ML-r2SCAN+rVV10 gives Ti8H24As6BiN2RbS12 (R-3) a modulus of elasticity in shear of 11.8 GPa.

ML-r2SCAN+U gives Ba2NiF6 (I4/mmm) a modulus of elasticity in shear of 35.2 GPa.

ML-r2SCAN meta-GGA gives La6MgGa2 (P-3m1) a modulus of elasticity in shear of 18.3 GPa.

ML-r2SCAN meta-GGA predicts that Fe8AlH (P4/mmm) has a modulus of elasticity in shear of 63 GPa.

ML-r2SCAN meta-GGA predicts that Ta2Mn3Si20Mo5 (R3m) has a modulus of elasticity in shear of 160 GPa.

ML-r2SCAN meta-GGA gives MgTi5Rh6 (Immm) a modulus of elasticity in shear of 61 GPa.

ML-r2SCAN meta-GGA gives Mn2Co3IrSn2 (P-4m2) a modulus of elasticity in shear of 84 GPa.

ML-r2SCAN meta-GGA predicts that K3Al7Si3O18 (I-4) has a modulus of elasticity in shear of 35.8 GPa.